Within ML-r2SCAN, CsIn(TeO3)BrI (P-1, No. 2) (temperature: 300) is found to have an average LTC at 300 K excluding isotope scattering, from r2SCAN Boltzmann transport calculations of 0.46 W/m·K.
Be3ScN3 (beryllium scandium nitride) (R-3, No. 148) (at 300 K) was studied in ML-r2SCAN, where its lattice thermal conductivity without isotope scattering equals 18.0 W/m·K.
The (0001) face of Mo2In2B (molybdenum indium boride) (P63/mmc, No. 194) was studied in ML-r2SCAN, where its r²SCAN adsorption energy of H equals -0.04 eV.
Within ML-r2SCAN, MgTl2Se2O6 (R3, No. 146) is found to have a hole mass of 1.77 m_e.
The (20-1) face of Co3ScO6 (cobalt scandium oxide) (C2/m, No. 12) was studied in ML-r2SCAN, where its ionization energy equals 5.49 eV.
Within ML-r2SCAN+rVV10, ferroelectric orthorhombic ZrO2(110)/α-MoGe2(001) (remark: this method failed a lab check) is found to have a work of interfacial separation of 1.86 J/m2.
Within ML-r2SCAN, the O impurity in Al at T = 550 K is found to have a Gibbs energy of GB segregation of -0.33 eV.
CoMn3TiO8 (cobalt manganese titanium oxide) (Amm2, No. 38) was studied in ML-r2SCAN+U, where its hole mass equals 2.72 m_e.
Within ML-r2SCAN, a-CoFeB (atomic ratio Co:Fe:B = 55:28:17) (remark: a learned potential made the glass) is found to have an energy of formation ΔEf of 0.03 eV/atom.
a Ta3B4/AlGaN2(000-1) Schottky contact was studied in ML-r2SCAN with HSE06 band edges (remark: this method failed a lab check), where its n-SBH equals 1.50 eV.
Ba2NpMoO6 (barium neptunium molybdenum oxide) (C2/m, No. 12) was studied in ML-r2SCAN+U, where its estimated bandgap equals 1.20 eV.
Within ML-r2SCAN with HSE06 band edges, Cu on the Ba site in BaCu2Te2 (barium copper telluride) (Pnma, No. 62) (in the growth that favours it most) (remark: further charges may be stable) is found to have a defect formation energy E^f for a mid-gap Fermi level of 0.25 eV.
Pb(111) bonded to ZnTiO3(0001) (ilmenite type) was studied in ML-r2SCAN+rVV10 (remark: this method failed a lab check), where its work of separation (WoS) equals 0.66 J/m2.
Within ML-r2SCAN, Ba2Br3Cl (P-4m2) is found to have a clamped-ion permittivity ε∞ computed with the r2SCAN functional of 3.21.
an AlAsSb (Sb content 37.5%)/InGaAs (In content 6.25%) heterostructure, coherently strained to (001)-oriented GaAs was studied in ML-HSE06 with spin–orbit coupling (remark: this method failed a lab check), where its band offset VBM(AlAs0.625Sb0.375) − VBM(In0.0625Ga0.9375As) equals 0.11 eV.
Within ML-r2SCAN, NdLuSc2O6 (neodymium lutetium scandium oxide) (P21/m, No. 11) is found to have a modulus of rigidity of 91 GPa.